Ag3TaTe4 [P-43m] / ML-r²SCAN / rigidity modulus: 10 GPa
HgFeTeSe [R3m] / ML-r2SCAN+rVV10 / bulk modulus K: 45 GPa
C6H15CdN9O3 [Cc] / ML-r2SCAN+rVV10 / ΔH_f: -0.3 eV/atom
R-3m RbDyS2(11-20) on P21/c TaON(100) / ML-r2SCAN+rVV10 (remark: this method failed a lab check) / work per unit area to separate the interface into two free surfaces: 0.8 J m-2
FeAl3Si2(001)/GaAs(110) / ML-r2SCAN+rVV10 (remark: this method failed a lab check) / work per unit area to separate the interface into two free surfaces: 1.6 J m-2
ordered Ba0.5Sr0.5TiMo6 [Pccm] / ML-r²SCAN / predicted band gap: 0.0 eV
Ra2CeSnO6 [Fm-3m] / ML-r²SCAN (remark: without LO-TO splitting) / maximum zone-center phonon frequency (no LO-TO splitting): 710 cm⁻¹
Sr2BeSe3 [Pnma] / ML-HSE / ε_inf: 5.2
monolayer MoSe2 on Ag(100) / ML-r2SCAN+rVV10 with HSE06 band edges (remark: this method failed a lab check) / n-type Schottky barrier: 0.5 eV
ordered MnSn0.5Ge0.5 [P6/mmm], (0001) face / ML-RPBE / N adsorption energy (RPBE): -0.5 eV
Ca2WTeO8 [Pnc2] / ML-r²SCAN / ΔH_f: -2.4 eV/atom
SnS2 [P-3m1], lithium substitutional on tin / ML-HSE (remark: further charges may be stable) / acceptor ionization energy (0/-1): 0.9 eV
amorphous (In2O3)0.46(GeO2)0.438(WO3)0.102 / ML-r2SCAN+rVV10 (remark: a learned potential made the glass) / mass density ρ_m: 6.2 g/cm³
TiCoSb [F-43m], selenium substitutional on antimony / ML-r2SCAN with HSE06 band edges (remark: further charges may be stable) / E(+1/0) - E_VBM: 1.4 eV
monolayer h-BN on HfN(100) / ML-r2SCAN+rVV10 / unrelaxed work of separation W_sep: 0.5 J m-2
CaTlScTe2S [P1] / ML-r²SCAN / hole mass: 0.4 m0